Estimated by a model fitted to DFT

Re (0001) [P6_3/mmc] on a W (100) [Im-3m] substrate by surrogate r2SCAN+rVV10 => work of separation W_sep 5.83 J/m2
Ti5Te4 (100) [I4/m] on a BaSnF6 (01-12) [R-3] substrate by surrogate r2SCAN+rVV10 (remark: this method failed a lab check: work of separation) => work of separation W_sep 0.46 J/m2